A fitted model's guesses for possibly hypothetical materials (not first-principles results).

Ir4Zr3Sc (#47); ML-r²SCAN; absorption cross section per unit volume of a small sphere in water from 400 to 700 nm 14.4 μm²/μm³
Al2Ca3N7 (#139); ML-r²SCAN; DOS at E_F 0.227 per eV per atom
Rb6Si2O7 (P21/c), at 300 K; ML-r²SCAN; κ-weighted median phonon relaxation time 3.52 ps
cubic Au(111) contact on rhombohedral AlF3(10-14); ML-r2SCAN+rVV10 with HSE06 band edges (remark: this method failed a lab check); Schottky barrier height for holes 7.71 eV
ZrBiO4 (#2); ML-r²SCAN; vibrational free energy at 1000 K -251 meV/atom
MgBe2P2O8 (#147); ML-r²SCAN; magnetic moment per atom 0.000 μB/atom
AuPt2Mo (#123); ML-r²SCAN; cohesive energy E_c including the spin-orbit interaction 5.05 eV/atom
tetragonal AgGaTe2(103) grown on tetragonal Cu2ZnSnS4(100); ML-r2SCAN+rVV10 with HSE06 band edges; CBO (AgGaTe2 − Cu2ZnSnS4) 0.14 eV